Estimates, from a fitted model

# ML-estimated fusion temperature [kelvins]; ML-estimated atomic volume Ω [Å³]; ML-estimated enthalpy of formation [eV/atom]; ML-estimated bulk modulus [GPa]; ML-estimated thermal conductivity [W m⁻¹ K⁻¹]
NiS1.84Se0.16: 1184 15.70 -0.42 90 4.1
LaMo2: 1681 21.1 0.10 110 15
RuCd3: 1144 18.77 0.07 100 16
Hf3Ga2Fe6: 1676 14.28 -0.36 150 10
HReO4: 507 13.43 -1.43 19 2.6
Ir2S: 1857 15.54 -0.11 220 42
GdLi2 (Imma, #74): 734 25.2 0.00 21 12
Ga4Cu: 494 17.14 -0.09 76 51
LuHC2: 1640 10.37 -0.37 110 20
Ho26Os8Tl9: 1523 25.0 -0.49 78 1.3
SrRb2Mg(AsO4)2: 1450 15.12 -2.34 60 1.9
Y26Co8Pb9: 1333 25.7 -0.49 61 1.2
Nb3O4: 2106 11.81 -2.47 220 5.7
AlH9C3: 304 10.14 -0.14 8 3.8
BeSiP2 (I-42d): 1980 16.52 -0.50 100 61
NdSn9Rh2: 1107 23.5 -0.46 80 9
Zr2Zn: 1452 20.3 -0.22 100 18
NdBe8Cu4: 1581 11.00 -0.17 120 36
O2Ni: 1279 9.76 -0.77 75 61
InNiTi: 1348 16.45 -0.37 130 5.5
Cl3N: 192 25.0 0.09 6.8 1.6
CeAu0.15Cu2.05Si2: 1633 16.65 -0.58 110 14
La3CdInSe7: 1441 27.2 -1.67 51 0.67
Tm3In4Ni2Ag6: 1223 19.21 -0.38 90 29